Machine-learning estimates, not calculations

crystal	method	remark	work of interfacial separation [J/m2]
B13C2(0001) deposited on ScAl3(111)	ML-estimated r²SCAN+rVV10	-	3.51
Pm-3n Nb3Ge(100) on I-4 Zr3Te(100)	ML-estimated r²SCAN+rVV10	-	3.35
Ta2N(0001) deposited on CdTe(111)B	ML-estimated r²SCAN+rVV10	this method failed a lab check: work of separation	2.63
TbZn(111) deposited on Hf3Te2(001)	ML-estimated r²SCAN+rVV10	-	1.42